Values estimated by a neural network for possibly hypothetical materials (not first-principles results):

* amorphous Y0.8Al0.2O1.5 on monolayer WSe2: ML-r2SCAN with hybrid band edges (remark: a learned potential made the glass; this method failed a lab check) electron tunneling barrier 2.7 eV
* a-Sn₀.₆Hf₀.₄O₁.₇₁N₀.₁₉/Si₃Ge heterojunction: ML-r2SCAN with hybrid band edges (remark: a learned potential made the glass; this method failed a lab check) electron tunneling barrier -0.1 eV
* amorphous Ti0.6Sr0.4O0.97N0.42 on InAs: ML-r2SCAN with hybrid band edges (remark: a learned potential made the glass; this method failed a lab check) electron tunneling barrier 2.6 eV
* a-Dy₀.₆Si₀.₄O₁.₂₄N₀.₃₁/4H-SiC heterojunction: ML-r2SCAN with hybrid band edges (remark: a learned potential made the glass; this method failed a lab check; 4f levels left out) electron tunneling barrier 1.1 eV
* a-HfO₁.₂₂N₀.₅₂/InP heterojunction: ML-r2SCAN with hybrid band edges (remark: a learned potential made the glass; this method failed a lab check) electron tunneling barrier 2.0 eV
* a-In₀.₅Y₀.₅O₀.₉₁N₀.₃₉/4H-SiC heterojunction: ML-r2SCAN with hybrid band edges (remark: a learned potential made the glass; this method failed a lab check) electron tunneling barrier -1.7 eV
* a-Ti₀.₈Y₀.₂O₁.₉/4H-SiC heterojunction: ML-r2SCAN with hybrid band edges (remark: a learned potential made the glass; this method failed a lab check) electron tunneling barrier -0.4 eV
* a-Ca₀.₅P₀.₅O₁.₅N₀.₁₇/ML MoTe₂ heterojunction: ML-r2SCAN with hybrid band edges (remark: a learned potential made the glass; this method failed a lab check) electron tunneling barrier 3.0 eV
* a-La₀.₉Tm₀.₁O₁.₅/GaN heterojunction: ML-r2SCAN with hybrid band edges (remark: a learned potential made the glass; this method failed a lab check; 4f levels left out) electron tunneling barrier 1.7 eV
* a-Sc₀.₅Ge₀.₅O₁.₀₇N₀.₄₆/In₂AsP heterojunction: ML-r2SCAN with hybrid band edges (remark: a learned potential made the glass; this method failed a lab check) electron tunneling barrier 2.3 eV
* a-MgSiO₃/GaSb heterojunction: ML-r2SCAN with hybrid band edges (remark: a learned potential made the glass; this method failed a lab check) electron tunneling barrier 3.1 eV
* amorphous Lu0.7Si0.3O1.65 on GaN: ML-r2SCAN with hybrid band edges (remark: a learned potential made the glass; this method failed a lab check) electron tunneling barrier 2.2 eV
* a-La₂Si₂O₇/ML WSe₂ heterojunction: ML-r2SCAN with hybrid band edges (remark: a learned potential made the glass; this method failed a lab check) electron tunneling barrier 2.6 eV
* a-Ge₀.₉Al₀.₁O₁.₄₂N₀.₃₅/SiGe₃ heterojunction: ML-r2SCAN with hybrid band edges (remark: a learned potential made the glass; this method failed a lab check) electron tunneling barrier 0.9 eV
* a-NdO₀.₉₁N₀.₃₉/InAs heterojunction: ML-r2SCAN with hybrid band edges (remark: a learned potential made the glass; this method failed a lab check; 4f levels left out) electron tunneling barrier 2.1 eV
* a-Si₀.₆Ti₀.₄O₁.₇₁N₀.₁₉/GaSb heterojunction: ML-r2SCAN with hybrid band edges (remark: a learned potential made the glass; this method failed a lab check) electron tunneling barrier 1.7 eV
* amorphous Si0.6Ho0.4O1.8 on 4H-SiC: ML-r2SCAN with hybrid band edges (remark: a learned potential made the glass; this method failed a lab check; 4f levels left out) electron tunneling barrier 1.8 eV
* a-Ga₀.₆Y₀.₄O₁.₂₉N₀.₁₄/GaN heterojunction: ML-r2SCAN with hybrid band edges (remark: a learned potential made the glass; this method failed a lab check) electron tunneling barrier 0.8 eV
* amorphous Al0.8Sm0.2O1.5 on GaAs: ML-r2SCAN with hybrid band edges (remark: a learned potential made the glass; this method failed a lab check; 4f levels left out) electron tunneling barrier 2.2 eV
* a-Al₀.₈La₀.₂O₀.₉₁N₀.₃₉/Si heterojunction: ML-r2SCAN with hybrid band edges (remark: a learned potential made the glass; this method failed a lab check) electron tunneling barrier 1.4 eV
* a-Pr₀.₇Ba₀.₃O₀.₈₂N₀.₃₅/ML WS₂ heterojunction: ML-r2SCAN with hybrid band edges (remark: a learned potential made the glass; this method failed a lab check; 4f levels left out) electron tunneling barrier 1.7 eV
* a-Si₀.₇Er₀.₃O₁.₈₅/4H-SiC heterojunction: ML-r2SCAN with hybrid band edges (remark: a learned potential made the glass; this method failed a lab check; 4f levels left out) electron tunneling barrier 2.1 eV
* a-SiO₁.₇₁N₀.₁₉/SiGe₃ heterojunction: ML-r2SCAN with hybrid band edges (remark: a learned potential made the glass; this method failed a lab check) electron tunneling barrier 3.8 eV
* a-Ho₂O₃/GaN heterojunction: ML-r2SCAN with hybrid band edges (remark: a learned potential made the glass; this method failed a lab check; 4f levels left out) electron tunneling barrier 1.2 eV
* amorphous Sn0.7B0.3O1.85 on monolayer MoS2: ML-r2SCAN with hybrid band edges (remark: a learned potential made the glass; this method failed a lab check) electron tunneling barrier -0.9 eV
* a-Si₀.₉La₀.₁O₁.₉₅/GaSb heterojunction: ML-r2SCAN with hybrid band edges (remark: a learned potential made the glass; this method failed a lab check) electron tunneling barrier 3.7 eV
* amorphous La0.7Si0.3O1.65 on Ga2AsP: ML-r2SCAN with hybrid band edges (remark: a learned potential made the glass; this method failed a lab check) electron tunneling barrier 2.1 eV
* amorphous Ba0.6Zr0.4O1.4 on 4H-SiC: ML-r2SCAN with hybrid band edges (remark: a learned potential made the glass; this method failed a lab check) electron tunneling barrier 0.1 eV
* a-Si₀.₉Ba₀.₁O₁.₉/4H-SiC heterojunction: ML-r2SCAN with hybrid band edges (remark: a learned potential made the glass; this method failed a lab check) electron tunneling barrier 2.7 eV
* a-Hf₀.₈Ca₀.₂O₁.₈/GaN heterojunction: ML-r2SCAN with hybrid band edges (remark: a learned potential made the glass; this method failed a lab check) electron tunneling barrier 1.9 eV
* amorphous Ge2Sm2O7 on monolayer MoSe2: ML-r2SCAN with hybrid band edges (remark: a learned potential made the glass; this method failed a lab check; 4f levels left out) electron tunneling barrier 1.6 eV
* amorphous Si0.9B0.1O1.67N0.19 on 4H-SiC: ML-r2SCAN with hybrid band edges (remark: a learned potential made the glass; this method failed a lab check) electron tunneling barrier 3.1 eV